Estimates for ideal, clean interfaces

Fm-3m TaC(100) on I4/mmm Y2BiO2(001) was studied in ML-predicted r²SCAN+rVV10, where its ideal work of separation (W_sep) equals 2.1 J/m².
fcc Co(110) grown on tetragonal Cr5B3(112) was studied in ML-predicted r²SCAN+rVV10, where its ideal work of separation (W_sep) equals 4.4 J/m².